# Values estimated by a neural network for materials that may not exist

ML-HSE06 run on Nb2Br10OF (P2_1, monoclinic) finished: predicted bandgap energy = 1.57 eV
ML-HSE06 run on Cu8Ga7OsN16 (P1, triclinic) finished: predicted bandgap energy = 0.37 eV
ML-HSE06 run on HgBe2Se3 (Imm2, orthorhombic) finished: predicted bandgap energy = 2.32 eV
ML-HSE06 run on Sr3Si2O5(OH)4 (P63cm) finished: predicted bandgap energy = 5.98 eV
ML-HSE06 run on SrCaF4 (P2_1/c, monoclinic) finished: predicted bandgap energy = 9.11 eV
ML-HSE06 run on BiP2O6F (R-3m, rhombohedral) finished: predicted bandgap energy = 5.55 eV
ML-GW (G₀W₀@r2SCAN) run on HgCd2Te3 (P3m1, trigonal) finished: predicted bandgap energy = 0.81 eV
ML-HSE06 run on Y6BiSb3Se2 (C2/m) finished: predicted bandgap energy = 0.00 eV
ML-HSE06 run on C12H16Cl2N2O (P-1, triclinic) finished: predicted bandgap energy = 3.83 eV
ML-HSE06 run on Ca6HfTaO9 (Cmcm, orthorhombic) finished: predicted bandgap energy = 0.71 eV
ML-HSE06 run on Mg7V7Ni9WO34 (P-3m1, trigonal) finished: predicted bandgap energy = 1.59 eV
ML-DD-RSH-CAM with spin-orbit coupling run on LiAl3GaAgF14 (P-1, triclinic) finished: predicted bandgap energy = 9.34 eV
ML-HSE06 run on RbLi2PS4 (I-42m, tetragonal) finished: predicted bandgap energy = 3.63 eV
ML-HSE06+D3 run on RhAs11S12I12 (P1, triclinic) finished: predicted bandgap energy = 1.82 eV
ML-HSE06 run on Ba2Cu2NpS5 (C2/m, monoclinic) finished: predicted bandgap energy = 1.50 eV
ML-HSE06 run on AcBiOF4 (P3m1) finished: predicted bandgap energy = 5.50 eV